ML estimates

Crystal	Space group	Case	Method	Remark	Result
SbHBr6	P-1	-	ML-r²SCAN+rVV10	-	CBM effective mass 1.1 m_0
C17H14N2O3	P-1	V(N) defect	an ML model of the study of a defect (r²SCAN, against HSE06's band edges, with one trapped carrier's self-interaction removed)	further charges may be stable	formation energy of the defect with the Fermi level at mid-gap, under growth conditions that favour it 1.2 eV